Rough figures, taken from calculations and perturbed at random.

The approximate r2SCAN meta-GGA functional places the ΔE for solute transfer (bulk GaAs → bulk Al0.5Ga0.5As) for Cu as an interstitial at the interface of Al0.5Ga0.5As on GaAs(001) (1.56×10¹⁴ per cm²) at about -0.3 eV.
Approximate HSE06 hybrid DFT puts the dopant energy in bulk Si relative to bulk Si0.75Ge0.25 for B in place of Ge or Si at the interface of Si on Si0.75Ge0.25(001) (1.66×10¹⁴ per cm²) (remark: the alloy is an ordered stand-in) at about 0.1 eV.
In approximate HSE06 hybrid DFT, the ΔE for solute transfer (bulk GaAs → bulk AlAs) associated with P incorporated on the As sublattice at the AlAs-on-GaAs(001) interface (incorporated dose: 1.56x10^14 at/cm2) is about -0.15 eV.
According to approximate r2SCAN meta-GGA, the ΔE for solute transfer (bulk GaN → bulk AlN) for AlN on GaN(0001) with Cu incorporated interstitially at the interface (incorporated dose: 2.85x10^14 at/cm2) equals 0.81 eV.
This section concerns Bi incorporated on the N sublattice at the Al0.25Ga0.75N-on-GaN(0001) interface (incorporated dose: 2.85x10^14 at/cm2), whose ΔE for solute transfer (bulk GaN → bulk Al0.25Ga0.75N) in approximate r2SCAN meta-GGA is about 0.41 eV.
Evaluating the transfer energy from bulk Si to bulk Si0.75Ge0.25 for substitutional Ga on Ge or Si sites at the Si0.75Ge0.25/Si(110) interface (incorporated dose: 1.19x10^14 at/cm2) (remark: the alloy is an ordered stand-in) with approximate r2SCAN meta-GGA gives -0.20 eV.
The approximate r2SCAN meta-GGA functional places the ΔE for solute transfer (bulk GaAs → bulk Al0.5Ga0.5As) for Bi incorporated on the As sublattice at the Al0.5Ga0.5As-on-GaAs(001) interface (incorporated dose: 1.56x10^14 at/cm2) at 0.10 eV.
The approximate HSE06 hybrid DFT result for the ΔE for solute transfer (bulk InP → bulk In0.5Ga0.5As) of the Zn-for-Ga or Zn-for-In substitution at the heterointerface of In0.5Ga0.5As on (001)-oriented InP (incorporated dose: 1.43x10^14 at/cm2) is about -0.4 eV.
